Machine-learning estimates

[ML-r²SCAN] Sr2TiSn3 (R-3m): formation energy = -0.54 eV/atom
[ML-r2SCAN+rVV10] B₀.₉₂Si₀.₀₈O₁.₅₄ glass (remark: a learned potential made the glass): dens. = 2.05 g/cm3
[ML-r²SCAN] YbPt₂O₆ (P1): shear modulus of elasticity = 69 GPa
[an ML model of a dielectric-dependent hybrid + SOC] PbTi₀.₇₅Hf₀.₂₅O₃/KTaO₃ heterostructure (substrate: NaNbO₃(001)) (remark: this method failed a lab check): ΔEv (PbHf₀.₂₅Ti₀.₇₅O₃ relative to KTaO₃) = 1.35 eV